crystal & space group & system & theory & percentage contribution of tunneling to thermal conductivity \\
\hline
Sb2O5 & Pmmn & at 300 K & ML-r²SCAN & 2 \\